Estimates only: a machine-learned model predicted what each named method would give, and no value below is a calculation or measurement. Some random noise has been added.

Density functional theory with surrogate hybrid DFT (HSE06) puts the E_bind (neutral defects, energy cost of separating the pair) for the complex formed by a Li interstitial defect and Pd replacing Si in zinc-blende SiGe (F-43m, no. 216, ordered mixed crystal) at 1.8 eV.
The entry for a Br–O defect pair (BrSi–OSi) in zinc-blende GeSi (F-43m, No. 216, ordered alloy structure) records the surrogate hybrid DFT (HSE06) binding energy (positive if they attract) (between neutral defects) as 1.24 eV.
[surrogate hybrid DFT (HSE06)] The association energy for neutral pair from neutral constituents (energy cost of separating the pair) for the (Se_{Ge}–Fe_{i}) defect complex in zinc blende Si0.5Ge0.5 (F-43m, no. 216, compositionally ordered alloy) is 1.1 eV.
Q: What is the surrogate hybrid DFT (HSE06) binding energy (positive if they attract) (between neutral defects) for Au on Ge's site next to Ba on Ge's site in diamond-cubic Ge (Fd-3m)? A: about 1.43 eV.
If you need the trap binding energy (last interstitial only, all species neutral, positive if trapped) for the complex formed when an interstitial F atom joins a dopant-vacancy complex of composition Mg4V in Si, surrogate hybrid DFT (HSE06) gives about 4.73 eV.
Q: What is the surrogate hybrid DFT (HSE06) binding energy of the complex for neutral pair from neutral constituents (positive = bound) for a substitutional lanthanum dopant neighboring a chromium interstitial in diamond cubic silicon? A: 1.7 eV.
If surrogate hybrid DFT (HSE06) is used for α-Ge containing an interstitial Mo atom attached to a complex of one vacancy and two Al on adjoining lattice sites (remark: all defects neutral), the resulting incremental interstitial binding energy is 2.05 eV.
The surrogate hybrid DFT (HSE06) prediction for the association energy for neutral defects (isolated defects minus complex) of a complex of a Te substitutional and interstitial Li in α-germanium is 0.0 eV.
The entry for Mn on Si's site next to interstitial Na in diamond cubic Si (Fd-3m) records the surrogate hybrid DFT (HSE06) binding energy of the complex (isolated defects minus complex) for neutral defects as 1.8 eV.
We report the surrogate hybrid DFT (HSE06) binding energy (positive if they attract) (between neutral defects) for Te on Ge's site next to interstitial S in diamond-cubic Ge (Fd-3m) as 0.9 eV.
The pairing energy (neutral pair from neutral constituents, positive means attraction) that surrogate hybrid DFT (HSE06) assigns to a vacancy of Si next to C on Ge's site in zinc-blende SiGe (F-43m, an ordered alloy) is about 0.5 eV.
Modelling the complex formed by germanium-site indium and an interstitial vanadium atom in zinc-blende Si0.5Ge0.5 (an ordered alloy) with surrogate hybrid DFT (HSE06), one finds that the complex binding energy (neutral pair from neutral constituents, positive = bound) is 1.5 eV.
If you need the trapping energy (energy released when the neutral cluster binds one more neutral interstitial) for one Ag atom in an interstitial position added to a vacant site bordered by three Zn in substitutional positions in diamond-cubic germanium (Fd-3m), surrogate hybrid DFT (HSE06) gives 2.8 eV.
For the pair binding energy (neutral pair from neutral constituents, positive means attraction) for Br on Ge's site next to interstitial Al in diamond-cubic Ge (Fd-3m), the surrogate hybrid DFT (HSE06) value is about 2.9 eV.
At the surrogate hybrid DFT (HSE06) level, the binding energy (positive if they attract) (between neutral defects) for a nearest-neighbor Pt_Si–F_i pair in zinc-blende SiGe (F-43m, modeled as an ordered alloy) is 1.2 eV.
